# Learned estimates of DFT results for possibly hypothetical materials

Task: estimate the ML-r²SCAN result for Ni5AlY [P4/mmm].
Answer: modulus of rigidity 58 GPa

Q: What does ML-r²SCAN give for Ca2NiSi2 [C2/m, No. 12]?
A: The modulus of rigidity is 39.8 GPa.

Q: What does ML-r²SCAN give for Y2Ir3Ga [P63/mmc]?
A: The modulus of rigidity is 68 GPa.

Task: estimate the ML-r²SCAN result for Al8Ni8Os7Ta [F-43m, No. 216].
Answer: modulus of rigidity 96 GPa

Task: estimate the ML-r²SCAN result for Ge2VZr [P-3m1, No. 164].
Answer: modulus of rigidity 74 GPa

Task: estimate the ML-r²SCAN result for As4Ga4HgSe [Cm, No. 8].
Answer: modulus of rigidity 37.3 GPa

Task: estimate the ML-r²SCAN+rVV10 result for BiCuS2 [P2_1, No. 4].
Answer: modulus of rigidity 18.6 GPa

Q: What does ML-r²SCAN give for TlTi2TaS6 [P-31m]?
A: The modulus of rigidity is 20.4 GPa.